ML-r2SCAN + SOC predicts that C$_{12}$H$_{10}$SnO$_3$S (P2$_1$, #4) has a SOC-corrected r2SCAN band gap of 3.10 eV.

ML-r2SCAN + SOC predicts that GaMg$_2$N$_4$Sb (Pmn2$_1$, #31) has a SOC-corrected r2SCAN band gap of 1.80 eV.